Approximate values: calculated results with some random noise added.

In the case of orthorhombic CuTe(001)/orthorhombic SiS2(010) (remark: this method failed a lab check: a barrier's change between two metals on one substrate), the φBn from approximate r2SCAN+rVV10 with HSE06 band edges is 1.57 eV.
Property: metastable (4-/3-) defect level above the top of the valence band; system: the B–B complex (B_Be–B_Be) in α-BeO (remark: the host may rearrange around B_Be–B_Be(-4); B_Be–B_Be(-4) may not be converged); approximate r²SCAN value: about 7.0 eV.
Note that the approximate HSE (6-/4-) defect level below the bottom of the conduction band for Ge on La's site next to a vacancy of La in hexagonal La2O3 (P-3m1) (remark: the host may rearrange around Ge_La–v_La(-4); Ge_La–v_La(-4) may not be converged; some electrons of Ge_La–v_La(-6) may be the host's own; Ge_La–v_La(-6) may not be converged; Ge_La–v_La can rearrange into a lower defect; the host may rearrange around Ge_La–v_La(-6)) is 0.5 eV.
If you need the upper bound on the 3D migration barrier for Hf hopping between interstitial positions in corundum Al2O3 (R-3c, rhombohedral, doubly positive), approximate r²SCAN gives about 4.00 eV.
The value we adopt for the approximate HSE segregation energy from bulk Ge of the H interstitial at the interface between GaAs and the Ge(001) substrate (1.55×10¹⁴ cm⁻²) (remark: another sort of site lies lower) is about -0.16 eV.
We consider the P–C complex (P_Si–C_N) in sinoite (Si2N2O), for which the approximate HSE E_bind for neutral pair from neutral constituents (> 0 is attractive) is about 4.2 eV.
Next is P63/mmc CuAlO2(10-10) on F-43m ZnSe(100), where approximate r2SCAN+rVV10 with HSE06 band edges puts the barrier height for holes going from CuAlO2 to ZnSe at -1.13 eV.
For reference, the approximate r2SCAN+rVV10 with HSE06 band edges φBp for hexagonal MoC(10-11)/rhombohedral RbNdSe2(0001) (remark: this method failed a lab check: a barrier's change between two metals on one substrate; 4f levels left out) is 0.25 eV.
For the segregation energy from bulk Si for Na as an interstitial at the interface of Si0.5Ge0.5 on Si(111) (1.95×10¹⁴ per cm²) (remark: the alloy is an ordered stand-in), the approximate r²SCAN value is -0.3 eV.
The approximate r2SCAN+rVV10 with HSE06 band edges prediction for the barrier height for holes going from MoSeS to PdS2 of the 2D heterostructure PdS2/MoSeS (remark: this method failed a lab check: barrier for holes) is about 0.0 eV.
